Machine-learning estimates, not calculations

Q: What does surrogate r²SCAN+rVV10 give for SiGe(110) (F-43m) on a SrS(100) (Fm-3m) substrate?
A: The W_sep is 0.5 J/m2.

Q: What does surrogate r²SCAN+rVV10 give for Ac(100) (Fm-3m) on a SnF4(001) (I4/mmm) substrate (remark: this method failed a lab check: work of separation)?
A: The W_sep is 6.54 J/m2.

Task: estimate the surrogate r²SCAN+rVV10 result for MnAl(001) (P4/mmm) on a TaO2(100) (P42/mnm) substrate.
Answer: W_sep 2.3 J/m2

Task: estimate the surrogate r²SCAN+rVV10 result for ZrSi2(001) (Cmcm) on a KLaO2(10-14) (R-3m) substrate (remark: this method failed a lab check: work of separation).
Answer: W_sep 1.22 J/m2

Q: What does surrogate r²SCAN+rVV10 give for Mo2B(001) (I4/mcm) on a Cu6Sn5(001) (C2/c) substrate?
A: The W_sep is 3.2 J/m2.

Q: What does surrogate r²SCAN+rVV10 give for Tc(10-10) (P63/mmc) on a Mg3Sb2(0001) (P-3m1) substrate (remark: this method failed a lab check: work of separation)?
A: The W_sep is 2.21 J/m2.

Q: What does surrogate r²SCAN+rVV10 give for MoO2(100) (P21/c) on a SiO2(10-10) (P3221) substrate (remark: this method failed a lab check: work of separation)?
A: The W_sep is 4 J/m2.

Q: What does surrogate r²SCAN+rVV10 give for Ag3PS4(100) (Pmn21) on a Sr3SiO5(101) (P4/ncc) substrate?
A: The W_sep is 1.01 J/m2.

Task: estimate the surrogate r²SCAN+rVV10 result for Pd(111) (Fm-3m) on a CoGe2(111) (Cmce) substrate.
Answer: W_sep 3.29 J/m2

Task: estimate the surrogate r²SCAN+rVV10 result for Fm-3m TbAs(100) on Pmmn Cu3Al(021).
Answer: W_sep 1.8 J/m2

Q: What does surrogate r²SCAN+rVV10 give for BP(111)A (F-43m) on a CuScO2(10-10) (P63/mmc) substrate?
A: The W_sep is 1.79 J/m2.

Q: What does surrogate r²SCAN+rVV10 give for AlN(10-10) (P63mc) on an AlInN2(100) (Pmc21) [wurtzite (11-20)] substrate?
A: The W_sep is 2.27 J/m2.

Q: What does surrogate r²SCAN+rVV10 give for R32 Ni3Se2(11-20) on Pnma LaLuO3(100) (remark: this method failed a lab check: work of separation)?
A: The W_sep is 1.75 J/m2.

Task: estimate the surrogate r²SCAN+rVV10 result for Nb2B3(010) (Cmcm) on a TbMg(110) (Pm-3m) substrate.
Answer: W_sep 2.81 J/m2

Task: estimate the surrogate r²SCAN+rVV10 result for NdN(100) (Fm-3m) on a Cu3NbSe4(100) (P-43m) substrate.
Answer: W_sep 1.22 J/m2

Task: estimate the surrogate r²SCAN+rVV10 result for NaCl(100) (Fm-3m) on a Ba2PCl(01-12) (R-3m) substrate.
Answer: W_sep 0.33 J/m2

Task: estimate the surrogate r²SCAN+rVV10 result for Nd2O2S(0001) (P-3m1) on a WSe2(0001) (P63/mmc) substrate.
Answer: W_sep 0.33 J/m2

Task: estimate the surrogate r²SCAN+rVV10 result for Pa(101) (I4/mmm) on a Co(111) (Fm-3m) substrate.
Answer: W_sep 5.08 J/m2

Task: estimate the surrogate r²SCAN+rVV10 result for HfRu(100) (Pm-3m) on a BaAg5(10-10) (P6/mmm) substrate.
Answer: W_sep 2.81 J/m2

Task: estimate the surrogate r²SCAN+rVV10 result for Ag5SbS4(110) (Cmc21) on a SrZn2As2(0001) (P-3m1) substrate.
Answer: W_sep 0.58 J/m2

Q: What does surrogate r²SCAN+rVV10 give for Sc(0001) on TiSi2(111) (C54 structure) (remark: this method has passed no lab check, and failed one on pairs that react)?
A: The W_sep is 3.33 J/m2.

Q: What does surrogate r²SCAN+rVV10 give for AuSn4(001) (Ccce) on a C(111) (Fd-3m) substrate (remark: this method failed a lab check: work of separation)?
A: The W_sep is 2.77 J/m2.

Task: estimate the surrogate r²SCAN+rVV10 result for the Hf(0001)–B-terminated TaB2(0001) interface (remark: this method has passed no lab check, and failed one on pairs that react).
Answer: W_sep 6.7 J/m2

Task: estimate the surrogate r²SCAN+rVV10 result for Fm-3m TiN(100) on Pm-3m LiTl(110).
Answer: W_sep 1.04 J/m2

Task: estimate the surrogate r²SCAN+rVV10 result for CuS(0001) (P63/mmc) on an Yb(110) (Fm-3m) substrate.
Answer: W_sep 2.65 J/m2

Task: estimate the surrogate r²SCAN+rVV10 result for the Al(111)–Si-terminated CoSi(111) interface (remark: this method has passed no lab check, and failed one on pairs that react).
Answer: W_sep 3.08 J/m2

Task: estimate the surrogate r²SCAN+rVV10 result for CuZn(110) on SrMoO4(112) (scheelite structure) (remark: this method failed a lab check: a work of adhesion's change between two substrates).
Answer: W_sep 0.62 J/m2

Q: What does surrogate r²SCAN+rVV10 give for SiSe2(100) (Ibam) on an AlNbO4(001) (C2/m) substrate?
A: The W_sep is 0.15 J/m2.

Task: estimate the surrogate r²SCAN+rVV10 result for LiPb(11-20) (R-3m) on a GaAs(110) (F-43m) substrate (remark: this method failed a lab check: work of separation).
Answer: W_sep 0.67 J/m2

Q: What does surrogate r²SCAN+rVV10 give for P63/mmc Tc(0001) on Fm-3m TbAs(100)?
A: The W_sep is 2.45 J/m2.

Q: What does surrogate r²SCAN+rVV10 give for P63/mmc Os(10-11) on R-3c Zr3O(0001)?
A: The W_sep is 5.91 J/m2.

Q: What does surrogate r²SCAN+rVV10 give for Pa-3 RuS2(100) on Pnma CaSnO3(010)?
A: The W_sep is 1.25 J/m2.